Surrogate-model predictions

AgMg(110)/SnO2(101) (rutile type) was studied in estimated r2SCAN+rVV10 (remark: this method failed a lab check: a work of adhesion's change between two substrates), where its work of separation equals 2.56 J/m².
Within estimated r2SCAN+rVV10, C2/m Pt3Si(10-1) on Pm-3m Fe4N(110) is found to have a work of separation of 4.52 J/m².
Within estimated r2SCAN+rVV10, P42/mnm SnO2(110) on Fm-3m Rb2PtCl6(110) is found to have a work of separation of 0.4 J/m².
Be(0001)/Ti-terminated Ti2AlN(0001) (211 MAX type) was studied in estimated r2SCAN+rVV10 (remark: this method has passed no lab check, and failed one on pairs that react), where its work of separation equals 4.61 J/m².
Within estimated r2SCAN+rVV10, cubic MgAu(100) with a cubic LaSe(100) overlayer is found to have a work of separation of 1.54 J/m².
Within estimated r2SCAN+rVV10, rock-salt MgO(100) with a cubic Ar(100) overlayer is found to have a work of separation of 0.16 J/m².
Within estimated r2SCAN+rVV10, Pm-3m Sr3BiN(110) on Ima2 Ca2Al2O5(010) is found to have a work of separation of 1.25 J/m².
hexagonal BaAgSb(10-10) with a cubic HfRu(110) overlayer was studied in estimated r2SCAN+rVV10 (remark: this method failed a lab check: work of separation), where its work of separation equals 1.48 J/m².
cubic LaSn3(100) with a cubic YMg(100) overlayer was studied in estimated r2SCAN+rVV10, where its work of separation equals 2.37 J/m².
Within estimated r2SCAN+rVV10, I4/mmm WSi2(110) on Fm-3m Al(100) is found to have a work of separation of 2.87 J/m².
tetragonal LaOCl(001) with a cubic LaS(100) overlayer was studied in estimated r2SCAN+rVV10 (remark: this method failed a lab check: work of separation), where its work of separation equals 0.9 J/m².
cubic MnO(100) with a tetragonal CdSnP2(101) overlayer was studied in estimated r2SCAN+rVV10, where its work of separation equals 0.82 J/m².